| compound | method | remark | formation energy [eV/atom] |
|---|---|---|---|
| Ta0.81Si0.19O2.41 glass | ML-r²SCAN+rVV10 | a learned potential made the glass | -3.01 |
| Sb0.24Se0.68S0.08 glass | ML-r²SCAN+rVV10 | a learned potential made the glass | -0.05 |
| Fe0.54Ta0.3La0.11Se0.05 glass | ML-DFT-r2SCAN | a learned potential made the glass | 0.08 |
| amorphous Si66Al34 oxynitride with 29% N | ML-r²SCAN+rVV10 | a learned potential made the glass | -2.41 |
| amorphous Ta87Zr11Nb2 oxide | ML-r²SCAN+rVV10 | a learned potential made the glass | -3.08 |
| Sn0.27Se0.47S0.26 glass | ML-r²SCAN+rVV10 | a learned potential made the glass | -0.23 |
| Si0.63Bi0.25In0.12O1.815 glass | ML-r²SCAN+rVV10 | a learned potential made the glass | -2.49 |
| non-crystalline Co0.58Ca0.22Li0.2 | ML-DFT-r2SCAN | a learned potential made the glass | 0.09 |
| amorphous Ni35Zr47Al18 | ML-DFT-r2SCAN | a learned potential made the glass | -0.34 |
| amorphous Zr83Ti13La4 oxide | ML-r²SCAN+rVV10 | a learned potential made the glass | -3.64 |
| Ge0.12Si0.25Te0.56Se0.07 glass | ML-r²SCAN+rVV10 | a learned potential made the glass | -0.01 |
| amorphous As44Se56 | ML-r²SCAN+rVV10 | a learned potential made the glass | -0.03 |